Rough figures, taken from calculations and perturbed at random

crystal & case & functional & 2D migration barrier in the (0 0 1) plane [eV] \\
\hline
hexagonal boron nitride & C hopping between interstitial positions, 2- charge state & approximate r²SCAN & 1.19 \\